- Ni₃Si₅Y₂ [No. 72]: ML-DFT-r2SCAN plasma frequency ω_p 3.38 eV
- Mo₅TaV₆ [No. 71]: ML-DFT-r2SCAN plasma frequency ω_p 6.69 eV
- Pd4In3 [P63/m]: ML-DFT-r2SCAN plasma frequency ω_p 5.23 eV
- Ag₁₄SbZn [No. 38]: ML-DFT-r2SCAN plasma frequency ω_p 5.33 eV
- Pd2In3 [P-3m1]: ML-r2SCAN+rVV10, from the Fermi surface mean free-carrier plasma frequency ω_pl 5.76 eV
- As₄La₂Pd₃Zn [No. 191]: ML-DFT-r2SCAN plasma frequency ω_p 3.31 eV
- As₃Hf₂KTe₆Zr₄ [No. 8]: ML-DFT-r2SCAN plasma frequency ω_p 2.95 eV
- Li2Ni10H7 [P4mm]: ML-DFT-r2SCAN unscreened plasma frequency ω_p from the r²SCAN functional 3.52 eV
- RhS2 [Pnnm]: ML-DFT-r2SCAN plasma frequency ω_p 3.19 eV
- Ba₇Sr₅ [No. 25]: ML-DFT-r2SCAN plasma frequency ω_p 1.39 eV
- Bi₄Ni₆Sr [No. 187]: ML-DFT-r2SCAN plasma frequency ω_p 3.24 eV
- Ga₂N₁₅Sr₂ [No. 166]: ML-DFT-r2SCAN plasma frequency ω_p 1.44 eV